| Crystal | Space group | Functional | Width of the photon-energy range with hyperbolic dispersion [eV] |
|---|---|---|---|
| Pt2Lu7Te2 | No. 44 | ML-r2SCAN | 0.000 |
| Mn4BeC2P | P-6m2 | ML-r2SCAN | 0.000 |
| PtFeSr | No. 164 | ML-r2SCAN | 0.001 |
| Zn3La2Si2 | No. 12 | ML-r2SCAN | 0.000 |
| Ba6Ca6Ag5P6Pt16F3 | No. 156 | ML-r2SCAN | 0.081 |
| Pd2RhAs6 | No. 14 | ML-r2SCAN | 0.000 |
| Sc4SnN4 | I4/m | ML-r2SCAN | 0.159 |
| Ni4SrC2 | No. 65 | ML-r2SCAN | 0.000 |
| SnGa | No. 44 | ML-r2SCAN | 0.196 |
| Au3Tl6Pu3Cl3F8 | No. 123 | ML-r2SCAN | 0.239 |
| In2Ni2Au3 | C2/m | ML-r2SCAN | 0.000 |
| GaCa2Ge5 | No. 65 | ML-r2SCAN+rVV10 | 0.000 |
| MnCuKTe3 | No. 11 | ML-r2SCAN+rVV10 | 0.086 |
| Cr2Cu3Si3Mo4C | P6/mmm | ML-r2SCAN | 0.000 |
| Si4Sb2PdPt | No. 6 | ML-r2SCAN | 0.000 |
| Nb2Pd3Mg | No. 123 | ML-r2SCAN | 0.000 |
| CuMg11Sr | No. 12 | ML-r2SCAN | 0.000 |
| PtGaZn3Nb5 | No. 111 | ML-r2SCAN | 0.000 |
| RuNb2Al2 | No. 139 | ML-r2SCAN | 0.000 |
| Ga3AgLa2 | No. 194 | ML-r2SCAN | 0.000 |
| Sr4Ni2Sn5 | P2/m | ML-r2SCAN | 0.000 |
| Sc2Pd7In3 | No. 166 | ML-r2SCAN | 0.000 |
| AlFe6F5 | No. 71 | ML-r2SCAN | 0.164 |
| HfMgPd | Pnma | ML-r2SCAN | 0.000 |
| Ca2Hf2BiP3 | Cmmm | ML-r2SCAN+rVV10 | 0.003 |
| ZrSi4 | No. 87 | ML-r2SCAN | 0.000 |
| N2CrGa | P4/mmm | ML-r2SCAN | 0.030 |
| Al2Ce7Sr3 | No. 166 | ML-r2SCAN | 0.000 |
| Cu2InAu2Ga2 | C2/m | ML-r2SCAN | 0.000 |
| Ir2RhTa | No. 40 | ML-r2SCAN | 0.000 |
| GaCoGd | No. 194 | ML-r2SCAN | 0.000 |
| LaZn2P2 | P-3m1 | ML-r2SCAN+rVV10 | 0.658 |